{"formula": "orthorhombic C4H12Si", "sg": "Pnma", "xc": "ML-r2SCAN+rVV10", "average electron effective mass [m₀]": 0.74}
{"formula": "TaNbTl2O8", "sg": "Pbcn", "xc": "ML-DD-r2SCANH with spin-orbit coupling", "estimated band gap [eV]": 2.99}
{"formula": "tetragonal Al5Ti2Si", "sg": "P-4m2", "xc": "ML-r2SCAN", "bulk modulus B [GPa]": 120}
{"formula": "AsSbSe glass (atomic ratio As:Sb:Se = 17:21:62)", "xc": "ML-r2SCAN+D3", "remark": "a learned potential made the glass", "E_form [eV/atom]": -0.09}
{"formula": "gamma-Ca2GeO4", "xc": "ML-PBE0", "static dielectric constant κ": 7.7}
{"formula": "triclinic Rh3MoFeSc", "sg": "P1", "xc": "ML-PBEsol", "resistivity ρ at 300 K [μΩ-cm]": 42.9}
{"formula": "Pn-3m Cu2O(110) on P-4m2 InGaAs2(100) [zincblende (110)]", "xc": "ML-r2SCAN+rVV10 with HSE06 band edges", "VBO (Cu2O − InGaAs2) [eV]": -0.47}
{"formula": "Ca3TiMnTe2O13", "sg": "C2/m", "xc": "ML-r2SCAN+rVV10", "heat of formation [eV/atom]": -2.41}
{"formula": "triclinic W3MoRb8O16", "sg": "P1", "case": "native rubidium interstitial", "xc": "ML-r2SCAN with HSE06 band edges", "remark": "further charges may be stable", "trap level Et − Ev (+/0) [eV]": 4.16}
{"formula": "orthorhombic Cd2Tl7Br8Cl3", "sg": "Pbam", "xc": "ML-r2SCAN+rVV10", "average electron effective mass [m₀]": 0.55}
{"formula": "tetragonal Hg2LaSbAs", "sg": "P4/nmm", "xc": "ML-r2SCAN", "ħω_p [eV]": 3.68}
{"formula": "hexagonal Mg27Dy4Si6Te38Se4", "sg": "P6_3/m", "case": "T = 300 K", "xc": "ML-r2SCAN", "κ_lat without phonon-isotope scattering [W/m·K]": 0.74}
{"formula": "monoclinic ZnMg7Ra16O16F16", "sg": "C2", "case": "native fluorine interstitial", "xc": "ML-HSE06", "remark": "further charges may be stable", "acceptor ionization energy (0/−) [eV]": 0.72}
{"formula": "La2ZrPd3Ga4", "sg": "P4/mmm", "xc": "ML-r2SCAN", "bulk modulus B [GPa]": 98}
{"formula": "Al–Y–Si–Ta–O glass (11.6 at.% Al, 10.5 at.% Y, 9.8 at.% Si, 4.4 at.% Ta and 63.7 at.% O)", "xc": "an ML model of a learned potential", "specific mass [g/cm³]": 4.18}
{"formula": "SrLaRu2Si2", "sg": "P4mm", "xc": "ML-r2SCAN", "ħω_p [eV]": 2.65}
{"formula": "tetragonal SrCl2F8", "sg": "I422", "xc": "ML-r2SCAN", "clamped-ion permittivity ε∞ computed with the r2SCAN functional": 2.36}
{"formula": "Mg8Hg3SnS12", "sg": "P1", "xc": "ML-r2SCAN+rVV10", "average linear thermal expansivity at T = 300 K [ppm/°C]": 4.7}
{"formula": "(201)-oriented monoclinic SnIn2Se surface", "sg": "P2_1/m", "xc": "ML-r2SCAN+rVV10", "work function φ [eV]": 4.19}
{"formula": "Gd3InN", "sg": "Pm-3m", "case": "(110) surface", "xc": "ML-r2SCAN+rVV10", "surface energy [J/m²]": 1.45}
{"formula": "InGaAs2 (110) with a Ti5Ge3 overlayer", "xc": "ML-r2SCAN", "γ_int [J/m²]": 0.53}
{"formula": "orthorhombic GaBa2KO4", "sg": "Pnma", "xc": "ML-HSE06", "estimated band gap [eV]": 5.08}
{"formula": "tetragonal Li12Na2RbCsSi4O16", "sg": "I4/m", "xc": "ML-r2SCAN", "remark": "without LO-TO splitting", "ω_max(Γ) [cm-1]": 964}
{"formula": "orthorhombic CuTb2Ge4O12", "sg": "Pna2_1", "case": "oxygen vacancy", "xc": "ML-DD-RSH-CAM", "remark": "further charges may be stable; 4f levels left out", "trap level Et − Ev (+/0) [eV]": 3.77}
{"formula": "CaYCuS3", "sg": "Cmcm", "xc": "ML-r2SCAN", "static dielectric constant κ": 15.7}
{"formula": "Ir (111)–single-layer HfSe2 interface", "xc": "ML-r2SCAN+rVV10 with HSE06 band edges", "remark": "this method failed a lab check", "electron injection barrier [eV]": 0.43}
{"formula": "orthorhombic ordered Ta0.5Nb0.5Sb2", "sg": "Fddd", "xc": "ML-r2SCAN", "estimated band gap [eV]": 0.00}
{"formula": "cubic Mg2GeO4 (111)/orthorhombic Ca2SiO4 (010) heterostructure", "xc": "ML-r2SCAN+rVV10 with HSE06 band edges", "VBO (Mg2GeO4 − Ca2SiO4) [eV]": -0.44}
{"formula": "(110)-oriented cubic Mo2ZrO8 surface", "sg": "P2_13", "case": "from the bulk band edges", "xc": "ML-HSE06", "ionization potential (IP) [eV]": 10.50}
{"formula": "Ca–Ta–O glass (39.6 at.% Ca, 5.9 at.% Ta and 54.4 at.% O)", "xc": "ML-r2SCAN with HSE06's shift", "remark": "a learned potential made the glass; this method failed a lab check", "estimated optical gap E_opt from Tauc extrapolation [eV]": 4.72}
{"formula": "In0.0625Ga0.9375As/Cd0.3125Mg0.6875S0.4375Se0.5625 on InP(001)", "xc": "ML-HSE06+SOC", "remark": "this method failed a lab check", "VBO (In0.0625Ga0.9375As − Cd0.3125Mg0.6875S0.4375Se0.5625) [eV]": 1.75}
{"formula": "amorphous Al16Te84", "xc": "ML-HSE06", "remark": "a learned potential made the glass", "estimated electronic gap not counting tail states [eV]": 1.29}